The (100) surface of Zn2GeSiP4 in I-4 was studied in ML-r2SCAN, where its VBM depth below vacuum equals 5.29 eV.

The (101) surface of MgGa2GeN4 in I-42m was studied in ML-r2SCAN+rVV10, where its VBM depth below vacuum equals 5.07 eV.

Within ML-r2SCAN, the BaGaGe4N7 (11-20) surface in P6_3mc, #186 is found to have a VBM depth below vacuum of 5.72 eV.

the Sr4PoO6 (11-20) surface in R-3c, #167 was studied in ML-r2SCAN, where its VBM depth below vacuum equals 3.50 eV.

the ScInO3 (001) surface in C2/m, #12 was studied in ML-r2SCAN, where its VBM depth below vacuum equals 6.52 eV.

Within ML-r2SCAN+rVV10, the Tl2ThSnTe4 (001) surface in P2/m, #10 is found to have a VBM depth below vacuum of 4.14 eV.

the AcZrNS2 (100) surface in Pnma, #62 was studied in ML-r2SCAN+rVV10, where its VBM depth below vacuum equals 5.75 eV.

Within ML-r2SCAN, the pyrochlore Dy2Hf2O7 (100) surface (remark: 4f levels left out) is found to have a VBM depth below vacuum of 5.14 eV.

The (010) surface of ZrVO3N in C2/m was studied in ML-r2SCAN, where its VBM depth below vacuum equals 6.36 eV.

the CaLaGaGeTe2 (0001) surface in R-3m, #166 was studied in ML-r2SCAN+rVV10, where its VBM depth below vacuum equals 6.09 eV.

The (100) surface of MgCrP2O7 in P-1 was studied in ML-r2SCAN+U+rVV10, where its VBM depth below vacuum equals 5.39 eV.

the Ga3Te2Se (110) surface in Cmcm, #63 was studied in ML-r2SCAN+rVV10, where its VBM depth below vacuum equals 5.32 eV.

the BaLi2SnTe3 (1-11) surface in P1, #1 was studied in ML-r2SCAN+rVV10, where its VBM depth below vacuum equals 4.64 eV.

the NaYAg3Sc3S8 (0001) surface in R-3m, #166 was studied in ML-r2SCAN, where its VBM depth below vacuum equals 4.27 eV.

the MgScON (010) surface in Pca2_1, #29 was studied in ML-r2SCAN, where its VBM depth below vacuum equals 4.07 eV.

Within ML-r2SCAN+rVV10, the TlHS4O2 (101) surface in P1, #1 is found to have a VBM depth below vacuum of 5.73 eV.

Within ML-r2SCAN+rVV10, the SeOF2 (010) surface in Pca2_1, #29 is found to have a VBM depth below vacuum of 8.78 eV.

the Ba3Al2O6 (001) surface in I4/mmm, #139 was studied in ML-r2SCAN+rVV10, where its VBM depth below vacuum equals 3.12 eV.

Within ML-r2SCAN, the Ca2BaAsN (100) surface in P4/mmm, #123 is found to have a VBM depth below vacuum of 1.93 eV.

Within ML-r2SCAN, the Lu3SbO7 (101) surface in Cmcm, #63 is found to have a VBM depth below vacuum of 6.23 eV.

Within ML-r2SCAN+rVV10, the RbGaSe3 (001) surface in Cc, #9 is found to have a VBM depth below vacuum of 4.61 eV.

The (021) surface of YSr8In7Sc8O32 in C2/m was studied in ML-r2SCAN, where its VBM depth below vacuum equals 5.19 eV.

Within ML-r2SCAN, the AgSnCF (10-10) surface in P6_3mc, #186 is found to have a VBM depth below vacuum of 5.09 eV.

Within ML-r2SCAN, a (10-1) slab of Bi2O2(TeO4) in C2/c, #15 is found to have a VBM depth below vacuum of 6.09 eV.